# Output of a DFT surrogate for real and hypothetical materials (not calculations)

ML-r2SCAN predicts that Al2HgS4 (I-4) has an ε∞ (r2SCAN) of 5.24. ML-HSE06 with spin–orbit coupling predicts that the interface of SiGe (Ge content 25%) with SiGe (Ge content 12.5%), pseudomorphic on Si0.5Ge0.5(001) (remark: this method failed a lab check) has a valence band offset Ev(first layer) − Ev(second layer) of 0.06 eV. ML-r2SCAN predicts that HfMgF6 (P-1) (at 300 K) has an isotopically pure κph of 2.48 W m⁻¹ K⁻¹. ML-r²SCAN+rVV10 predicts that a Pt(001) coating on HfC(001) (remark: this method failed a lab check) has a work of interfacial separation per unit area of 3.70 J/m². ML-r2SCAN predicts that AlCdAsSe (Fdd2) has an average LTC at 300 K excluding isotope scattering, from r2SCAN Boltzmann transport calculations of 6.1 W m⁻¹ K⁻¹. ML-HSE06 gives Zn2Al3Te3Se2 (Pm) an electronic contribution to the dielectric constant of 6.56. ML-r2SCAN gives glassy Ta0.57Ge0.43O0.914N0.914 (remark: a learned potential made the glass) a zero-frequency dielectric constant of 18.0. ML-r2SCAN predicts that C5H6AgN3O3 (P1) has a static dielectric constant of 5.04. ML-r²SCAN+rVV10 gives a CuPd(110) coating on CeO2(110) (remark: this method failed a lab check) a work of interfacial separation per unit area of 1.39 J/m². ML-r2SCAN predicts that glassy In12Si18Se70 (at.%) (remark: a learned potential made the glass) has a zero-frequency dielectric constant of 9.1. ML-r2SCAN gives the Mg2La/ZnO(000-1) interface an interfacial energy γ of -6.90 J/m². ML-r2SCAN gives amorphous In52Al19Ga18Sn11 oxide (remark: a learned potential made the glass) a zero-frequency dielectric constant of 13.9. ML-r²SCAN, quasi-harmonic to first order predicts that chalcopyrite CuTlTe2 has an αV/3 at 300 K (r2SCAN) of 10.0 ppm/°C. ML-r²SCAN+U gives CuZn2MnF8 (P1) a bulk modulus B0 of 80 GPa. ML-r²SCAN with hybrid band edges gives amorphous Nb2Zr2O9 on Si (remark: a learned potential made the glass; this method failed a lab check) a conduction band discontinuity (insulator relative to the semiconductor) of 0.41 eV. ML-r2SCAN predicts that the Sn/CdSe(10-10) interface has an interfacial energy γ of 0.32 J/m². ML-r²SCAN+rVV10 gives glassy (MgO)0.53(Al2O3)0.181(SiO2)0.265(Ta2O5)0.024 (remark: a learned potential made the glass) a formation energy per atom (E_form) of -3.07 eV per atom. ML-r2SCAN gives Zr in the Pt matrix (T = 500 K) a free energy of grain boundary segregation of -0.21 eV. ML-r2SCAN gives Cd3Na2O4 (C2/m) an electronic contribution to the dielectric constant of 4.58. ML-r2SCAN predicts that Al9Pt2Mg (I41/amd) has a bulk modulus B0 of 107 GPa. ML-HSE06 with spin–orbit coupling gives the interface of AlGaSb (Al content 12.5%) with InAlSb (In content 75%), pseudomorphic on GaSb(001) (remark: this method failed a lab check) a conduction band offset Ec(second layer) − Ec(first layer) of 0.06 eV. ML-r2SCAN gives the (100) surface of Al2GeO5 (Cmcm) (from the bulk band edges) an ionization potential of 7.14 eV. ML-r²SCAN+D3 predicts that amorphous Ge44Te56 (remark: a learned potential made the glass) has a formation energy per atom (ΔEf) of 0.04 eV per atom. ML-r²SCAN+rVV10 gives ordered Sr3As0.5P1.5 (P21/c) a formation enthalpy of -1.24 eV per atom. ML-r²SCAN+rVV10 predicts that Bi2GeO5 (Pnma) has an estimated bandgap energy of 2.65 eV. ML-r²SCAN+rVV10 with HSE06 band edges predicts that a Cu(001) coating on rutile-structured TiO2(110) has an n-type Schottky barrier height of 0.46 eV. ML-r2SCAN predicts that Pt3Ir5Al8MgLa4 (P-4m2) has a modulus of rigidity of 37.2 GPa. ML-HSE06 with spin–orbit coupling gives the interface of InGaAs (In content 56.25%) with Hg0.0625Cd0.375Mg0.5625S, pseudomorphic on Hg0.375Cd0.625S(001) (remark: this method failed a lab check) a valence band offset Ev(first layer) − Ev(second layer) of 1.70 eV. ML-r2SCAN predicts that the neutral Mn vacancy (V_Mn) in In2Mn (P6222) (Mn-rich) has a ΔEf of 0.38 eV. ML-r²SCAN+rVV10 gives CdSr2TeO6 (Fm-3m) a formation enthalpy of -2.20 eV per atom. ML-r2SCAN gives WV2SnSrO11 (Cc) an electron effective mass m* of 3.6 mₑ. ML-HSE06+D3 gives Sn6In2Al2Mg4Cs6Po5 (P-1) an estimated bandgap energy of 1.30 eV.